1. CsCoMo2O8 (space group C2/m, No. 12): ML-r²SCAN+U shifted to the HSE06 gap threshold energy for direct absorption of 1 per micrometer 4.0 eV
2. SnWO4 (space group C2/c): ML-r²SCAN+U shifted to the HSE06 gap threshold energy for direct absorption of 1 per micrometer 3.0 eV